Calculated results with some random noise added

silicon, O at an interstitial site next to Bi occupying one Si site by approximate HSE06 -> binding energy (positive if they attract) (Bi_Si(+1) + O_i(0) → Bi_Si–O_i(+1)) 0.15 eV
hexagonal La2O3, Si_La-O_i pair by approximate HSE06 -> stabilization energy of the pair in Si_La(+1) + O_i(0) → Si_La–O_i(+1) -0.1 eV